Surrogate-model predictions

Within surrogate r²SCAN+rVV10, Im-3m V(110) on I4/mcm Mo2B(001) is found to have a work per unit area to separate the interface into two free surfaces of 5.62 J/m2.

the fcc Th(111)/orthorhombic ZrPtGe(001) interface was studied in surrogate r²SCAN+rVV10, where its work per unit area to separate the interface into two free surfaces equals 3.22 J/m2.

Within surrogate r²SCAN+rVV10, the tetragonal CoSn₂(101)/β′-NbRu(111) interface is found to have a work per unit area to separate the interface into two free surfaces of 3.46 J/m2.

I4/mmm TaNi2(001) on P-421m BaS3(001) was studied in surrogate r²SCAN+rVV10 (remark: this method failed a lab check: work of separation), where its work per unit area to separate the interface into two free surfaces equals 3.06 J/m2.